Calculated results with some random noise added

Calculations on the Y_Al–Y_Al pair in α-alumina with approximate HSE06 yield an E_CBM - E(0/-) of 0.29 eV.

Calculations on the Ca_Ga–Li_Ga pair in monoclinic gallium oxide with approximate HSE06 yield an E_CBM - E(-/2-) of 1.93 eV.

With approximate HSE06, we obtain for the V_Zr–Hᵢ pair in monoclinic zirconia (remark: the host may rearrange around v_Zr–H_i(-5); v_Zr–H_i(-5) may not be converged; at or just beyond a band edge in HSE06) an E_CBM - E(3-/5-) of 0.26 eV.